Rough figures, taken from calculations and perturbed at random

Task: estimate the approximate HSE06 result for the N_S-Ta_Mo complex in bulk 2H-MoS2.
Answer: transition level above valence band (0/-1) 0.54 eV

Task: estimate the approximate HSE06 result for the Ti_Zr-V_Zr complex in monoclinic ZrO2 (P21/c) (remark: the host may rearrange around Ti_Zr–v_Zr(-2); Ti_Zr–v_Zr can rearrange into a lower defect).
Answer: thermodynamic -2/-4 level above the valence band 2.55 eV

Q: What does approximate HSE06 give for the O interstitial paired with one Sn atom in place of a host Ga atom at nearest-neighbour distance in monoclinic Ga2O3?
A: The binding energy with pair and constituents neutral is 1.3 eV.

Task: estimate the approximate HSE06 result for Ge on Si's site next to a vacancy of O in α-quartz SiO2.
Answer: 0/-1 charge-state transition energy above the VBM 6.56 eV

Task: estimate the approximate HSE06 result for a C_As substitution next to Si in place of one As atom in zinc-blende GaAs (F-43m).
Answer: binding energy of the pair in charge state -2 -0.98 eV

Task: estimate the approximate HSE06 result for the P_C-S_C complex in C (Fd-3m).
Answer: energy gain upon P_C(+1) + S_C(+1) → P_C–S_C(+2) -1.93 eV

Task: estimate the approximate HSE06 result for Sn substituting for Hf with Nb at a site normally held by Hf as its nearest neighbour in m-HfO2.
Answer: charge-conserving binding energy for Nb_Hf(0) + Sn_Hf(0) → Nb_Hf–Sn_Hf(0) 0.07 eV

Q: What does approximate HSE06 give for the first-neighbour pair formed by an empty In lattice site and one Ga atom in place of a host Zn atom in crystalline InGaZnO4, with Ga and Zn ordered in rows (remark: Ga_Zn–v_In can rearrange into a lower defect)?
A: The defect-pair binding energy for Ga_Zn(+1) + v_In(-3) → Ga_Zn–v_In(-2) is 0.93 eV.